Surrogate-model predictions

{"compound": "Sn(100) on NbC(110) (rock salt structure)", "method": "estimated r2SCAN+rVV10", "remark": "this method has passed no lab check, and failed one on pairs that react", "W_sep [J m-2]": 2.27}